{"formula": "Ga1 Ho1 Pt1", "sg": "Pnma", "xc": "ML-r²SCAN", "√⟨v_F²⟩ [×10⁵ m/s]": 5.1}